Formula & Theory & Remark & Electron barrier [eV] \\
\hline
ML SnS on a Ti(0001) electrode & ML-r2SCAN+rVV10 with HSE06 band edges & this method failed a lab check & 1.1 \\
monolayer PtSe2 on RhTe2 & ML-r2SCAN+rVV10 with HSE06 band edges & this method failed a lab check & 0.8 \\
ML antimonene on a Ru(0001) electrode & ML-r2SCAN+rVV10 with HSE06 band edges & this method failed a lab check & 0.9 \\
ML SnS$_2$ on a Hf(0001) electrode & ML-r2SCAN+rVV10 with HSE06 band edges & this method failed a lab check & 1.1 \\
monolayer HfS2 on Rh(110) & ML-r2SCAN+rVV10 with HSE06 band edges & this method failed a lab check & 0.6 \\
ML antimonene on a Re(10$\bar{1}$0) electrode & ML-r2SCAN+rVV10 with HSE06 band edges & this method failed a lab check & 1.0 \\
ML antimonene on a ZrN(100) electrode & ML-r2SCAN+rVV10 with HSE06 band edges & this method failed a lab check & 0.5 \\
ML Bi$_2$Se$_3$ on an Al(110) electrode & ML-r2SCAN+rVV10 with HSE06 band edges & this method failed a lab check & -0.8 \\